Please note that all values here are machine-learned estimates of the indicated method's results, not actual calculations or measurements. Some random noise has been added.

System: the amorphous Y0.9Hf0.1O1.55/SiGe3(001) heterointerface hosting a substitutional P atom (remark: an idealized interface; a learned potential made the glass); functional: surrogate r2SCAN; interfacial segregation energy (energy at the preferred interface site, taking the semiconductor interior as zero): about -0.2 eV.
We report the surrogate r2SCAN dopant segregation energy for C on the Si sublattice at the interface that SiGe(001) forms with Gd3Si5 (AlB2 type with ordered vacancies) (remark: an idealized interface) as -1.78 eV.
For the F interstitial at the boundary between Ge(001) and a film of Mo8P5 (remark: an idealized interface), we find the surrogate r2SCAN minimum segregation energy (interface minus semiconductor interior, at the most favourable site) to be -1.2 eV.
Entry for Sb substituting for Si placed at the Y (hcp)-on-Si(110) interface (remark: an idealized interface): surrogate r2SCAN minimum segregation energy (interface minus semiconductor interior, at the most favourable site) = -1.29 eV.
